Formula & Symmetry & Method & Highest longitudinal piezoelectric charge constant d [pC/N] \\
\hline
Na$_3$Y$_5$Lu$_3$AgS$_{14}$ & F$\bar{4}$3m & ML-DFT (r2SCAN) & 2.8 \\
Sr4Fe4NiF22 & P2221 & ML-r2SCAN+U and HSE06 & 0.7 \\
ordered AgGa$_{0.5}$Al$_{0.5}$O$_2$ & I$\bar{4}$ & ML-DFT (r2SCAN) & 10.3 \\
BiB$_2$O$_4$(OH) & P3$_1$ & ML-DFT (r2SCAN) & 21.1 \\
CoBiAlO$_4$ & P4$_1$ & ML-r2SCAN+U and HSE06 & 2.7 \\
La$_2$Be$_2$SiO$_7$ & P$\bar{4}$2$_1$m & ML-DFT (r2SCAN) & 2.4 \\
Zn$_2$RuO$_5$ & I4mm & ML-DFT (r2SCAN) & 10.2 \\
FrZnIO5 & R3 & ML-DFT (r2SCAN) & 6.5 \\